Machine-learning estimates, not calculations

cubic SeZn, In-La pair (In_Zn–La_Zn); ML-estimated HSE06 (remark: shallow levels aren't counted); (+/0) CTL above the VBM 2.41 eV
zinc blende TeZn, N-Ti pair (N_Te–Ti_Zn); estimated HSE06 (remark: shallow levels aren't counted); (+/0) CTL above the VBM 0.64 eV